Machine-learning estimates, not calculations

Formula	Theory	Remark	Work of separation [J m-2]
Cmcm CaPtO₃(110) with a Fm3̄m PbF₂(111) overlayer	estimated r2SCAN+rVV10	-	1.2
P6₃/mmc Dy(0001) with a Pbcn W₂C(101) overlayer	estimated r2SCAN+rVV10	-	4.1
Cmcm CsCuO(110) with a Pnma PtGe(011) overlayer	estimated r2SCAN+rVV10	this method failed a lab check: work of separation	0.6
R3̄m Ba₂NF(101̄4) with a F4̄3m SiGe(110) overlayer	estimated r2SCAN+rVV10	-	1.4
P6₃mc GaN(101̄0) with an I4/mcm Mo₅Ge₃(100) overlayer	estimated r2SCAN+rVV10	this method failed a lab check: work of separation	1.7
Fddd BaAu2P4(011) on P-3m1 SnSe2(0001)	estimated r2SCAN+rVV10	-	0.5
P63/mmc YSF(0001) on R-3m TlErS2(0001)	estimated r2SCAN+rVV10	-	0.4
Pmmn TaNi3(010) on Fd-3m LaMg2(100)	estimated r2SCAN+rVV10	-	3.8
Fm3̄m RbCl(100) with a P6̄2m TaN(101̄1) overlayer	estimated r2SCAN+rVV10	this method failed a lab check: work of separation	0.7
interface between V(110) and TaC(110)	estimated r2SCAN+rVV10	this method has passed no lab check, and failed one on pairs that react	5.6
P6₃/m Nb₃Te₄(101̄0) with a Pm3̄m LuPd(100) overlayer	estimated r2SCAN+rVV10	-	2
interface between Ni(111) and VSi₂(0001)	estimated r2SCAN+rVV10	this method has passed no lab check, and failed one on pairs that react	4.7
interface between Hf(0001) and MgO(001)	estimated r2SCAN+rVV10	this method failed a lab check: a work of adhesion's change between two substrates	1.2
Pnma LaBO₃(101) with a P4̄2₁m AgYTe₂(001) overlayer	estimated r2SCAN+rVV10	-	1
Pa3̄ PtAs₂(100) with an I4/mmm NbGa₃(001) overlayer	estimated r2SCAN+rVV10	this method failed a lab check: work of separation	2.3
Fd3̄m MgIn₂S₄(100) with a P4̄m2 Ga₂AsP(001) [zincblende (100)] overlayer	estimated r2SCAN+rVV10	-	0.9